Estimates from a network trained on simulations (not first-principles results):

compound & symmetry & method & remark & estimated band gap [eV] \\
\hline
HfSi$_{2}$Zr & #31 & ML-HSE06 & - & 0.00 \\
As$_{2}$CaF$_{12}$ & #2 & ML-HSE06 & - & 8.16 \\
Sc6As3P2S & C2/m & ML-HSE06 & - & 0.00 \\
AgAsS$_{2}$ & #148 & ML-HSE06+D3 & - & 2.32 \\
Ca$_{3}$LaMg$_{3}$PSb$_{4}$ & #6 & ML-HSE06 & - & 0.91 \\
AlCd$_{2}$CuTe$_{4}$ & #2 & ML-G0W0 with spin-orbit coupling & - & 1.63 \\
AgCd$_{2}$LaS$_{4}$ & #8 & ML-HSE06 & - & 1.95 \\
SbTe$_{2}$ & #12 & ML-HSE06 & - & 0.54 \\
Sr3CaLu8S4O12 & P-1 & ML-HSE06 & - & 3.91 \\
CHf$_{3}$Zn$_{3}$ & #227 & ML-HSE06 & - & 0.00 \\
Co$_{2}$PSiY & #215 & ML-HSE06 & - & 0.00 \\
tetragonal Er5BS4 & I4/m, No. 87 & ML-HSE06 & 4f levels left out & 0.00 \\